| compound | symmetry | system | method | remark | result |
|---|---|---|---|---|---|
| amorphous Ca74Mg18Cu8 | - | - | ML-r2SCAN meta-GGA | a learned potential made the glass | formation energy per atom (E<sub>form</sub>) 0.04 eV atom⁻¹ |
| RhNi<sub>3</sub>Fe<sub>4</sub>Si<sub>16</sub> | Pbca | - | ML-DFT (PBEsol) | - | ΔE<sub>f</sub> -0.47 eV atom⁻¹ |
| Ni<sub>3</sub>N(0001) (P6<sub>3</sub>22) on an AcOCl(001) (P4/nmm) substrate | - | - | ML-r²SCAN+rVV10 with HSE06 band edges | this method failed a lab check | φ<sub>Bn</sub> 2.11 eV |
| Y<sub>2</sub>Se<sub>3</sub>O<sub>12</sub> | P2<sub>1</sub>/c | - | ML-HSE06 hybrid DFT | - | predicted band gap 6.19 eV |
| NaPO3NH3 | P63 | N on O's site | ML-r²SCAN with HSE06 band edges | further charges may be stable | charge-state transition level (+/0) referenced to the VBM 1.53 eV |
| Al<sub>3</sub>Mn<sub>5</sub>O<sub>12</sub> | Pm | - | ML-r²SCAN+U | - | G-modulus 78 GPa |
| V<sub>2</sub>O<sub>5</sub> | C2/c | Cl<sub>O</sub> defect | ML-DD-RSH-CAM | further charges may be stable | charge-state transition level (0/-) referenced to the VBM 2.70 eV |
| CoGa3 on AlN(10-10) | - | - | ML-r2SCAN meta-GGA | - | γ<sub>int</sub> 1.95 J m-2 |
| stack with a mixed oxide of beryllium (50%) and radium (50%) between amorphous SiO<sub>2</sub> and amorphous HfO<sub>2</sub> | - | - | ML-r2SCAN meta-GGA | a learned potential made the glass; this method failed a lab check; the HfO2 is largely crystalline | ΔV<sub>T</sub> -0.669 V |
| Al<sub>8</sub>Ga<sub>3</sub>AsP<sub>12</sub> | P1 | - | ML-DD-RSH-CAM with spin-orbit coupling | - | predicted band gap 1.35 eV |
| SrSnO<sub>3</sub>/LaLuO<sub>3</sub> heterojunction, coherently strained to (001)-oriented GdScO<sub>3</sub> | - | - | an ML model of a dielectric-dependent hybrid+SOC | this method failed a lab check | conduction band offset of LaLuO<sub>3</sub> with respect to SrSnO<sub>3</sub> 3.28 eV |
| Cs2BeHfS4 | Fddd | - | ML-r²SCAN+rVV10 | - | CBM effective mass 1.19 m_0 |